Learned estimates of DFT results for materials that may not exist

| Crystal | Symmetry | Case | Theory | Remark | Result |
|---|---|---|---|---|---|
| Ca2N/WSSe monolayer (Se side down) contact | - | - | ML-r²SCAN+rVV10 with HSE06 band edges | this method failed a lab check | electron barrier 0.48 eV |
| amorphous Sc32Cr33Al25Si10 oxide | - | - | an ML model of a learned potential | - | density 3.48 g/cm³ |
| Pd4HgZn2Bi | I4/mmm | - | ML-DFT-r2SCAN | - | predicted band gap 0.00 eV |
| CdSeO4 | #88 | F_O | ML-r²SCAN with HSE06 band edges | further charges may be stable | transition level above valence band (0/-1) 2.32 eV |
| C12H17KO | P21 | interstitial O | ML-r²SCAN with HSE06 band edges | further charges may be stable | transition level above valence band (+1/0) 0.45 eV |
| InAlP2 (001)–ScB2 interface | - | - | ML-r²SCAN with HSE06 band edges | this method failed a lab check | electron barrier 0.93 eV |
| CoNi3Si4 | #144 | (01-12)-oriented surface | ML-DFT-r2SCAN | - | surface energy 1.78 J/m2 |
| amorphous Al0.6Nb0.4O1.9 deposited on MoS2 monolayer | - | - | ML-r²SCAN with hybrid band edges | a learned potential made the glass; this method failed a lab check | electron barrier 1.14 eV |
| TlBa2(OH)7 | C2/c | - | ML-DFT-r2SCAN | - | mean electron mass 0.56 m_e |
| Nb4MgBaO12 | #15 | (001)-oriented surface | ML-DFT-r2SCAN | - | ionization energy 6.74 eV |
| Gd4LiRbH2O6 | #46 | - | ML-r²SCAN+U | without LO-TO splitting | top optical phonon 1354 cm-1 |
| Y3S4Cl | #12 | - | ML-DFT-r2SCAN | - | static permittivity 14.2 |